WRh3Al2 (P4/mmm) was studied in ML-DFT (r2SCAN), where its spectral width of the indefinite-permittivity range equals 0.00 eV.
LaRuSn (Pnma) was studied in ML-DFT (r2SCAN), where its spectral width of the indefinite-permittivity range equals 0.00 eV.